Surrogate-model predictions

A nearest-neighbor pair of Lu substituting for Hf and substitutional Al on the Hf sublattice in monoclinic HfO2 [P21/c] was studied in ML-predicted HSE06, where its fixed-charge binding energy for Al_Hf(0) + Lu_Hf(0) → Al_Hf–Lu_Hf(0) equals 1.52 eV. Within ML-estimated HSE06, a single Te atom replacing C as a nearest neighbour of Se at a site normally held by C in diamond is found to have a neutral complex dissociation energy of 1.32 eV. Within ML-predicted HSE06, arsenic at a gallium site next to an indium atom occupying a gallium site in zinc-blende GaP is found to have a binding energy with pair and constituents neutral of 0.14 eV. Within ML-HSE06, the nearest-neighbour configuration of the As-on-La substitution and the C_O substitutional defect in rhombohedral perovskite LaAlO3 is found to have an energy gain upon As_La(0) + C_O(+2) → As_La–C_O(+2) of 3.1 eV. The Mg_Sn-Mg_Sn pair in rutile SnO2 [P42/mnm] was studied in estimated HSE06, where its equilibrium binding energy at the valence band's top equals 1.01 eV. Mg on In's site next to Y on Ga's site in InGaZnO4 [P2/m] (an ordered alloy) was studied in surrogate HSE06, where its binding energy (positive if they attract) (Mg_In(+1) + Y_Ga(0) → Mg_In–Y_Ga(+1)) equals 0.31 eV. One Te atom in place of a host Si atom next to Ag occupying one Si site in diamond cubic Si [Fd-3m] was studied in estimated HSE06, where its binding energy for all-neutral constituents equals 2.28 eV. Ag on Si's site next to F on O's site in ZrSiO4 [I41/amd] was studied in estimated HSE06, where its binding energy (positive if they attract) (Ag_Si(+1) + F_O(+1) → Ag_Si–F_O(+2)) equals 0.66 eV. The Ni_Al-Na_i complex in α-Al2O3 was studied in surrogate HSE06, where its binding energy (positive if they attract) (Ni_Al(-2) + Na_i(+1) → Ni_Al–Na_i(-1)) equals 1.54 eV. Within estimated HSE06, a complex of a La_Ce substitution and a K interstitial in fluorite CeO2 is found to have a binding energy associated with La_Ce(0) + K_i(+1) → La_Ce–K_i(+1) of 0.31 eV. O at an interstitial site and the N_i defect on neighbouring sites in HfZrO4 [Pc] (an ordered alloy) was studied in surrogate HSE06, where its charge-neutral pair binding energy equals 1.23 eV. Within ML-HSE06, iodine in place of one oxygen atom next to a sodium atom at an interstitial site in bixbyite In2O3 is found to have a binding energy when E_F lies at the conduction band's bottom of -0.18 eV. The 1NN complex of the F-on-As substitution with W at a site normally held by Ga in CuAu-I ordered InGaAs2 [P-4m2] (an ordered alloy) was studied in surrogate HSE06, where its binding energy (positive if they attract) (between neutral defects) equals 0.75 eV. The W_Mo-Cr_i pair in bulk 2H-MoS2 was studied in ML-estimated HSE06, where its binding energy for E_F pinned at mid-gap equals 0.01 eV. The Nb_Ge-K_i complex in rutile GeO2 [P42/mnm] was studied in surrogate HSE06, where its binding energy of the +2 complex equals -0.23 eV. The Ga_O-Sb_Ti pair in anatase TiO2 [I41/amd] was studied in estimated HSE06, where its reaction energy gain for Ga_O(+5) + Sb_Ti(+1) → Ga_O–Sb_Ti(+6) equals -0.43 eV. Within estimated HSE06, the Al_Mg-Hf_Mg pair in rock-salt MgO is found to have a complex binding energy for total charge +1 of 0.22 eV. Within estimated HSE06, a Sc atom occupying a Si site beside a N_C substitution in zinc-blende SiC is found to have a pair binding energy at total charge +1 of 1.01 eV. A nearest-neighbor pair of a vacancy on the hafnium site and a Cu_Si substitution in hafnon (HfSiO4) was studied in ML-HSE06, where its binding energy (positive if they attract) (Cu_Si(0) + v_Hf(+1) → Cu_Si–v_Hf(+1)) equals 1.6 eV. The Fe_Si-V_Si complex in alpha-quartz SiO2 [P3221] was studied in ML-predicted HSE06, where its binding energy (positive if they attract) (Fe_Si(+1) + v_Si(0) + h⁺ → Fe_Si–v_Si(+2)) equals 2.15 eV. Within surrogate HSE06, Cl on N's site next to Hf on B's site in c-BN is found to have a binding energy (positive if they attract) (Cl_N(+2) + Hf_B(+1) → Cl_N–Hf_B(+3)) of -1.45 eV. Substitutional Cl on the S sublattice paired with an In atom occupying a Zn site in zinc-blende ZnS [F-43m] was studied in surrogate HSE06, where its binding energy of the neutral pair equals 0.55 eV. A single Li interstitial paired with a single N vacancy at nearest-neighbour distance in wurtzite GaN [P63mc] was studied in ML-HSE06, where its complex binding energy for total charge +2 equals -0.19 eV. Within estimated HSE06, the Te-on-N substitution directly beside the Si-on-N substitution in wurtzite AlN is found to have a binding energy of the pair in charge state +3 of 0.27 eV. Within estimated HSE06, one Cd atom in place of a host Y atom as a nearest neighbour of substitutional Zr on the Y site in cubic Y2O3 is found to have an association energy for Cd_Y(+1) + Zr_Y(+1) → Cd_Y–Zr_Y(+2) of 0.05 eV. Within estimated HSE06, the first-neighbour pair formed by a single C atom replacing S and C substituting for S in 2H-WS2 [P63/mmc] is found to have a charge-conserving binding energy for C_S(-1) + C_S(0) → C_S–C_S(-1) of 0.92 eV. A nearest-neighbor pair of Li in place of one Cd atom and a Br_Te substitution in zinc-blende CdTe was studied in ML-predicted HSE06, where its charge-conserving binding energy for Br_Te(+1) + Li_Cd(-1) → Br_Te–Li_Cd(0) equals 0.61 eV. In on the Si sublattice in the first coordination shell of C at a site normally held by Si in β-Si3N4 [P63/m] was studied in ML-HSE06, where its binding energy for all-neutral constituents equals 1.29 eV. Within ML-estimated HSE06, the first-neighbour pair formed by F occupying one O site and the Fe_i defect in zincite (ZnO) is found to have a Fermi-level-dependent binding energy at mid-gap of -0.58 eV. Ag on Ga's site next to interstitial N in β-Ga2O3 was studied in ML-estimated HSE06, where its complex binding energy, Ag_Ga(0) + N_i(+2) → Ag_Ga–N_i(+2) equals 0.75 eV. Substitutional germanium on the scandium sublattice paired with tantalum at a scandium site in cubic Sc2O3 [Ia-3] was studied in ML-estimated HSE06, where its complex binding energy, Ge_Sc(-1) + Ta_Sc(+1) → Ge_Sc–Ta_Sc(0) equals 0.69 eV. Within ML-predicted HSE06, the Ba_Sn-Li_Sn complex in tetragonal SnO is found to have a binding energy (positive if they attract) (Ba_Sn(0) + Li_Sn(-1) → Ba_Sn–Li_Sn(-1)) of 0.23 eV.